Machine-learning estimates, not calculations

Within ML-predicted r²SCAN+rVV10, PdGa(100) (P213) on a LiTa3O8(010) (C2/c) substrate (remark: this method failed a lab check: work of separation) is found to have a work of separation of 1.11 J/m². Within ML-predicted r²SCAN+rVV10, Cmcm BaPdS2(010) on P63mc CdS(10-10) is found to have a work of separation of 0.66 J/m². Within ML-predicted r²SCAN+rVV10, Rh(001) on Ta-ended Ta2N(0001) (ε-Fe2N structure) (remark: this method has passed no lab check, and failed one on pairs that react) is found to have a work of separation of 7.03 J/m². Within ML-predicted r²SCAN+rVV10, Cu(111) (Fm-3m) on a NiGe(001) (Pnma) substrate is found to have a work of separation of 2.67 J/m². GaBO3(10-14) (R-3c) on a RbCl(100) (Fm-3m) substrate was studied in ML-predicted r²SCAN+rVV10, where its work of separation equals 0.42 J/m². PtS(100) (P42/mmc) on an InSe(0001) (P63/mmc) substrate was studied in ML-predicted r²SCAN+rVV10, where its work of separation equals 0.67 J/m². Within ML-predicted r²SCAN+rVV10, TaON(100) (P21/c) on a ZrO2(100) (Pca21) substrate is found to have a work of separation of 3.02 J/m². Fm-3m PtSn2(110) on Pm-3m PrHg(110) was studied in ML-predicted r²SCAN+rVV10, where its work of separation equals 1.89 J/m². P-3m1 MgBe2N2(10-11) on Fm-3m NaBr(100) was studied in ML-predicted r²SCAN+rVV10, where its work of separation equals 0.3 J/m². Pnma TiB(001) on P-6m2 WN(10-10) was studied in ML-predicted r²SCAN+rVV10, where its work of separation equals 3.04 J/m². Within ML-predicted r²SCAN+rVV10, Nb3Au(110) (Pm-3n) on a LiPb(11-20) (R-3m) substrate is found to have a work of separation of 2.39 J/m². Within ML-predicted r²SCAN+rVV10, ZrB2(11-20) (P6/mmm) on a BaMg2As2(10-11) (P-3m1) substrate (remark: this method failed a lab check: work of separation) is found to have a work of separation of 1.36 J/m². Pb(110) (Fm-3m) on a RbH(100) (Fm-3m) substrate was studied in ML-predicted r²SCAN+rVV10 (remark: this method failed a lab check: work of separation), where its work of separation equals 0.4 J/m². ZrGe(010) (Pnma) on a V(110) (Im-3m) substrate was studied in ML-predicted r²SCAN+rVV10, where its work of separation equals 3.7 J/m². LaCd(110) (Pm-3m) on an AgGaS2(101) (I-42d) substrate was studied in ML-predicted r²SCAN+rVV10 (remark: this method failed a lab check: work of separation), where its work of separation equals 1.82 J/m². In(110) (I4/mmm) on an InAs(110) (F-43m) substrate was studied in ML-predicted r²SCAN+rVV10 (remark: this method failed a lab check: work of separation), where its work of separation equals 0.77 J/m². CoAl(111) (Pm-3m) on a Pt3Ge2(100) (Pnma) substrate was studied in ML-predicted r²SCAN+rVV10, where its work of separation equals 4.12 J/m². Within ML-predicted r²SCAN+rVV10, KAs(010) (P212121) on a Bi2O2Se(101) (I4/mmm) substrate is found to have a work of separation of 0.52 J/m². Within ML-predicted r²SCAN+rVV10, PtGe2(010) (Pnnm) on a BaSiO3(001) (P212121) substrate (remark: this method failed a lab check: work of separation) is found to have a work of separation of 0.95 J/m². Pm-3m VRh3(100) on Pm-3m LaPd3(100) was studied in ML-predicted r²SCAN+rVV10, where its work of separation equals 4.45 J/m². Mg(0001) (P63/mmc) on a Ta2C(01-11) (P-3m1) substrate was studied in ML-predicted r²SCAN+rVV10, where its work of separation equals 2.59 J/m². Within ML-predicted r²SCAN+rVV10, Pt5Se4(001) (P21/c) on a ZrTe(11-20) (P-6m2) substrate is found to have a work of separation of 1.52 J/m². CaAgP(10-10) (P-62m) on a MgCl2(0001) (P-3m1) substrate was studied in ML-predicted r²SCAN+rVV10, where its work of separation equals 0.33 J/m². Within ML-predicted r²SCAN+rVV10, ScSe(100) (Fm-3m) on a Ru(10-11) (P63/mmc) substrate is found to have a work of separation of 2.61 J/m².